Estimates, from a fitted model

ML-estimated Debye temperature [kelvins]
P-1 Er2NiGe4O12 426
SrAg2SiSe4 183
ZrAs5 308
Eu2CuO3 332
S4Cu3Bi 236
Tl1.24Sb0.76Te1.75Se1.25 131
EuAu 149
HoGa8Pt3 268